Crystal, Symmetry, Case, Method, Ionization energy [eV]
ordered CaTe0.75S0.25(11-20), "R3m, no. 160", -, ML-r²SCAN+rVV10, 5.29
LiIO3, Pnma, (110) surface, ML-r²SCAN, 7.16
Ga4LaNaS8(111), "Fddd, no. 70", -, ML-r²SCAN+rVV10, 5.66
ordered K1.2Na0.8MgO2(110), "Pccn, no. 56", -, ML-r²SCAN, 2.43
Mg3Ge2O7(010), "P21/c, no. 14", -, ML-r²SCAN+rVV10, 6.78
Al2SbO5I, Pnma, (100) surface, ML-r²SCAN, 6.39
Ca2Mo3O8, P-1, (010) surface, ML-r²SCAN+U+rVV10, 4.66
Be2Mn2Al3Rh5Se16, P2/m, (001) surface, ML-r²SCAN, 5.53